Q: What does ML-r²SCAN+rVV10 with HSE06 band edges give for a cubic NiMnSb (111)/hexagonal BeO (0001)A stack (remark: this method failed a lab check)?
A: The electron barrier is 4.77 eV.

Q: What does ML-r²SCAN+rVV10 with HSE06 band edges give for a rhombohedral Sb (0001)/rhombohedral KErTe2 (11-20) stack, lattice match 4 (remark: this method failed a lab check; 4f levels left out)?
A: The electron barrier is 0.99 eV.

Task: estimate the ML-r²SCAN+rVV10 with HSE06 band edges result for an orthorhombic W2C (101)/cubic Mg2Ge (111) stack (remark: this method failed a lab check).
Answer: electron barrier 0.00 eV

Task: estimate the ML-r²SCAN+rVV10 with HSE06 band edges result for a hexagonal CuS (0001)/rhombohedral Al4C3 (0001) stack (remark: this method failed a lab check).
Answer: electron barrier 0.88 eV

Task: estimate the ML-r²SCAN+rVV10 with HSE06 band edges result for an α-Ga (001)/scheelite-type CaZnF4 (001) stack (remark: this method failed a lab check).
Answer: electron barrier 1.35 eV

Q: What does ML-r²SCAN+rVV10 with HSE06 band edges give for a monoclinic TaAs2 (20-1)/cubic BaZrO3 (100) stack (remark: this method failed a lab check)?
A: The electron barrier is 2.03 eV.

Q: What does ML-r²SCAN+rVV10 with HSE06 band edges give for an AlB2-type YSi2 (10-10)/perovskite GdScO3 (100) stack (remark: this method failed a lab check; 4f levels left out)?
A: The electron barrier is 2.30 eV.

Task: estimate the ML-r²SCAN+rVV10 with HSE06 band edges result for Fd-3m ScNi2(111) on Pm-3m SrTiO3(100) (remark: this method failed a lab check).
Answer: electron barrier 0.12 eV

Q: What does ML-r²SCAN+rVV10 with HSE06 band edges give for a TiSi2 (021) [Cmcm]/cubic PbS (100) stack (remark: this method failed a lab check)?
A: The electron barrier is 0.02 eV.

Task: estimate the ML-r²SCAN+rVV10 with HSE06 band edges result for Fd-3m SrPd2(111) on C2/m Y2Si2O7(010) (remark: this method failed a lab check).
Answer: electron barrier 1.99 eV

Q: What does ML-r²SCAN+rVV10 with HSE06 band edges give for an orthorhombic PdGe (011)/tetragonal CuGaSe2 (103) stack, lattice match 2 (remark: this method failed a lab check)?
A: The electron barrier is 0.65 eV.

Task: estimate the ML-r²SCAN+rVV10 with HSE06 band edges result for a fcc Co (111)/tetragonal AgGaSe2 (101) stack (remark: this method failed a lab check).
Answer: electron barrier 0.32 eV

Task: estimate the ML-r²SCAN+rVV10 with HSE06 band edges result for an antiperovskite Ti3InN (111)/cubic CdF2 (111) stack (remark: this method failed a lab check).
Answer: electron barrier 0.20 eV

Task: estimate the ML-r²SCAN+rVV10 with HSE06 band edges result for a C40 NbGe2 (10-10)/antifluorite Li2O (111) stack (remark: this method failed a lab check).
Answer: electron barrier 3.23 eV

Q: What does ML-r²SCAN+rVV10 with HSE06 band edges give for Fm-3m Pd(111) on R-3c Cr2O3(01-12), fit 2 (remark: this method failed a lab check)?
A: The electron barrier is 2.20 eV.

Task: estimate the ML-r²SCAN+rVV10 with HSE06 band edges result for a hexagonal Ti2GaC (10-10)/cubic InP (100) stack (remark: this method failed a lab check).
Answer: electron barrier 0.49 eV

Task: estimate the ML-r²SCAN+rVV10 with HSE06 band edges result for a cubic YMg (111)/cubic Mg2Ge (111) stack (remark: this method failed a lab check).
Answer: electron barrier -0.04 eV

Task: estimate the ML-r²SCAN+rVV10 with HSE06 band edges result for a cubic ScSb (100)/cubic CdSe (110) stack, lattice match 2 (remark: this method failed a lab check).
Answer: electron barrier -0.09 eV

Task: estimate the ML-r²SCAN+rVV10 with HSE06 band edges result for a tetragonal VNi3 (112)/orthorhombic Ba2ZnBi2 (110) stack (remark: this method failed a lab check).
Answer: electron barrier 0.05 eV

Q: What does ML-r²SCAN+rVV10 with HSE06 band edges give for a tetragonal NbPd3 (001)/rhombohedral NiTiO3 (0001) stack (remark: this method failed a lab check)?
A: The electron barrier is 0.79 eV.

Q: What does ML-r²SCAN+rVV10 with HSE06 band edges give for a tetragonal Sn (110)/tetragonal AlGaAs2 (100) [zincblende (110)] stack (remark: this method failed a lab check)?
A: The electron barrier is 1.05 eV.

Q: What does ML-r²SCAN+rVV10 with HSE06 band edges give for P-3m1 SiTe2(10-10) on C2/c Ta2O5(110) (remark: this method failed a lab check)?
A: The electron barrier is 2.43 eV.

Task: estimate the ML-r²SCAN+rVV10 with HSE06 band edges result for a rock-salt InTe (110)/tetragonal Ba2OTe (001) stack, lattice match 2 (remark: this method failed a lab check).
Answer: electron barrier 1.38 eV

Task: estimate the ML-r²SCAN+rVV10 with HSE06 band edges result for a tetragonal TiGa3 (001)/ferroelectric orthorhombic HfO2 (210) stack (remark: this method failed a lab check).
Answer: electron barrier 1.97 eV